Zr₂La₆BAsS₆ [P4/mmm] by ML-HSE06 → predicted band gap 0.00 eV
RbCdSb [P63/mmc] by ML-r2SCAN+rVV10 → effective mass of holes 0.312 mₑ
IrO₂–β-Ga₂O₃(100) interface by ML-r2SCAN with HSE06 band edges (remark: this method failed a lab check) → electron Schottky barrier 1.74 eV
a-C₃₅Sb₂₃S₂₇Te₁₅ by ML-r2SCAN+rVV10 (remark: a learned potential made the glass) → tensile modulus 28.1 GPa
Cd2BeTe2S [Imm2] by ML-r2SCAN → electronic contribution to the dielectric constant from r2SCAN 6.92
Pt(110) [Fm-3m] on a Bi₂Te₃(0001) [R-3m] substrate, fit 2 by ML-r2SCAN+rVV10 with HSE06 band edges (remark: this method failed a lab check) → electron Schottky barrier -0.46 eV
GaBiO₃ [Pnma], (001)-oriented surface by ML-r2SCAN → ionization energy 5.79 eV
SiTeSe [P21/c], at 300 K by ML-r2SCAN+rVV10 → lattice thermal conductivity κ_pure of isotopically pure material 1.48 W/(m·K)